Surrogate-model predictions

| Compound | Theory | Remark | Work of separation W_sep [J m-2] |
|---|---|---|---|
| monoclinic Ga2O3(100)/NbFeSb(100) junction | estimated r2SCAN+rVV10 | - | 1.1 |
| CoSi2(111)/Sr3GaN3(0001) junction | estimated r2SCAN+rVV10 | this method failed a lab check: work of separation | 2 |
| FePt(101)/Hf2Ge(112) junction | estimated r2SCAN+rVV10 | - | 3.6 |
| Ge2As2Te5(0001)/YScO3(110) junction | estimated r2SCAN+rVV10 | - | 0.4 |
| ErMg(110)/Fe2B(211) junction | estimated r2SCAN+rVV10 | - | 3.2 |
| VH2(111)/Fe4N(111) junction | estimated r2SCAN+rVV10 | - | 3.9 |
| In(101) coating on CoO-terminated PtCoO2(01−11) | estimated r2SCAN+rVV10 | this method has passed no lab check, and failed one on pairs that react | 2 |
| TiRe(110)/Y6WO12(10-11) junction | estimated r2SCAN+rVV10 | this method failed a lab check: work of separation | 1.9 |
| cubic ZnS(110)/BaBiO3(010) junction | estimated r2SCAN+rVV10 | - | 0.9 |
| AlAs(100)/MgO(100) junction | estimated r2SCAN+rVV10 | - | 0.9 |
| ScTe(10-13)/CoAl(111) junction | estimated r2SCAN+rVV10 | - | 3.5 |
| P63/mmc Co(0001) on Pm-3m Sc3InN(111) | estimated r2SCAN+rVV10 | - | 3.8 |
| La(111) coating on HfGeO4(001) | estimated r2SCAN+rVV10 | this method failed a lab check: a work of adhesion's change between two substrates | 3 |
| Zr2Ni(101)/Na2PtO2(011) junction | estimated r2SCAN+rVV10 | this method failed a lab check: work of separation | 1.6 |
| ZrMo2(111)/TmIn3(110) junction | estimated r2SCAN+rVV10 | - | 3.3 |
| Ti(0001) coating on brookite-type TiO2(110) | estimated r2SCAN+rVV10 | this method failed a lab check: a work of adhesion's change between two substrates | 3.6 |
| K2Se(110)/BaSiN2(010) junction | estimated r2SCAN+rVV10 | - | 0.5 |
| MnPt(101)/YB2(11-20) junction | estimated r2SCAN+rVV10 | - | 3 |
| Pm-3m TmAu(100) on Pnma SrY2O4(001) | estimated r2SCAN+rVV10 | this method failed a lab check: work of separation | 1.8 |
| CuMnAs(100)/KCl(110) junction | estimated r2SCAN+rVV10 | this method failed a lab check: work of separation | 0.5 |
| Pm-3n V3Si(110) on P63/mmc Nb2GaC(0001) | estimated r2SCAN+rVV10 | - | 4.6 |
| Ta(110) coating on Na2O(110) | estimated r2SCAN+rVV10 | this method failed a lab check: a work of adhesion's change between two substrates | 1.9 |
| TiSi2(001) (Fddd)/BaMoO3(100) junction | estimated r2SCAN+rVV10 | - | 2.6 |
| Fm-3m TiC(100) on P4/mmm SrNb4O6(001) | estimated r2SCAN+rVV10 | - | 2.2 |